* BL MgMoSeO6: ML-r²SCAN+rVV10 (remark: this method failed a lab check) work of separation 0.460 J m-2
* monoclinic BaC2F6O6S2 (C2/c): ML-r²SCAN+rVV10 rigidity modulus 8.0 GPa
* orthorhombic CsDyMgSe3 (Cmcm): ML-r²SCAN+rVV10 isotope-pure κ_ph at T = 300 K, averaged over directions (BTE, r2SCAN) 1.57 W/(m·K)
* tetragonal In2SSi (I-42d): ML-HSE06+D3 formation energy from the elements -0.23 eV/atom
* tetragonal Ag2BiLaSn (P4/nmm): ML-r²SCAN+rVV10 rigidity modulus 23.8 GPa
* orthorhombic CrCsFr2H6 (Imm2): ML-hybrid DFT (HSE06) predicted VBM–CBM gap 4.23 eV
* (001) monoclinic Co6FeGa3 surface (P21/m): ML-DFT (r2SCAN) electron work function 4.50 eV
* monoclinic CaInNbO5 (C2/c): ML-DFT (r2SCAN) effective mass of electrons 0.63 m0
* P42/nmc ZrO2(001) on P-3m1 SrMg2As2(0001): ML-r²SCAN+rVV10 with HSE06 band edges valence band offset E_v(ZrO2) − E_v(SrMg2As2) -4.33 eV
* monoclinic Ba3O3S6SeW (Pm): ML-r²SCANh optical permittivity ε_opt 4.08
* rhombohedral MgO3Ti (R-3), Ag_Mg center: ML-hybrid DFT (HSE06) (remark: further charges may be stable) (0/−1) charge transition level above the VBM 2.15 eV
* orthorhombic Ca3Ga8Ru3 (Immm): ML-DFT (r2SCAN) rigidity modulus 48.4 GPa
* Fe11Cu2As2O22 (P-1): ML-r²SCAN+U hole effective mass m_p* 9.8 m0
* Nb(110) bonded to HfC(110): ML-r²SCAN+rVV10 (remark: this method failed a lab check) work of separation 4.95 J m-2
* triclinic Ca2CsLuO5 (P1): ML-DFT (r2SCAN) incompressibility 69 GPa
* Ta3W on an a-HfO2 substrate: ML-DFT (r2SCAN) (remark: a learned potential made the glass; this method failed a lab check) effective work function 3.75 eV
* hexagonal EuHgPb (P63mc): ML-r²SCAN+rVV10 formation energy from the elements -0.59 eV/atom
* triclinic BaIn4S12Si2 (P-1), neutral V_In center, In-rich conditions: ML-DFT (r2SCAN) defect formation enthalpy ΔH_f 3.61 eV
* orthorhombic CrO7SbTb2 (Imma), evaluated at temperature T = 300 K: ML-r²SCAN+U κ_lat without phonon-isotope scattering 3.6 W/(m·K)
* (101) orthorhombic AgBa surface (Pnma): ML-DFT (r2SCAN) electron work function 2.20 eV
* (100) monoclinic N6Ni surface (C2), from the bulk band edges: ML-DFT (r2SCAN) valence band maximum below the vacuum level 6.24 eV
* tetragonal La5Rh2Sn (I4/mcm): ML-DFT (r2SCAN) plasma frequency 2.19 eV
* monoclinic GeLuSe3 (Cm), Ge_Lu center, at the chemical potential limit most favorable to the defect: ML-r²SCAN with HSE06 band edges (remark: further charges may be stable) formation energy ΔE_f with the Fermi level at the center of the bandgap 0.60 eV
* cubic Be3CdTe4 (P-43m), Fe_Te center: ML-r²SCAN+rVV10 with HSE06 band edges (remark: further charges may be stable) (0/−1) charge transition level above the VBM 1.11 eV